Surrogate-model predictions

According to estimated r²SCAN+rVV10, a NbC(100)/Li(110) stack has a work of separation of 1.75 J m⁻².